{"formula": "single-layer GaTe/PdTe₂", "xc": "ML-r2SCAN+rVV10 with HSE06 band edges", "remark": "this method failed a lab check", "n-type Schottky barrier height [eV]": 1.03}
{"formula": "single-layer PdS₂/Ag(100)", "xc": "ML-r2SCAN+rVV10 with HSE06 band edges", "remark": "this method failed a lab check", "n-type Schottky barrier height [eV]": 0.45}
{"formula": "single-layer ZrSe₃/Nb₂CS₂", "xc": "ML-r2SCAN+rVV10 with HSE06 band edges", "remark": "this method failed a lab check", "n-type Schottky barrier height [eV]": 0.94}
{"formula": "single-layer MoSSe (S side down)/Ir(110)", "xc": "ML-r2SCAN+rVV10 with HSE06 band edges", "remark": "this method failed a lab check", "n-type Schottky barrier height [eV]": 0.74}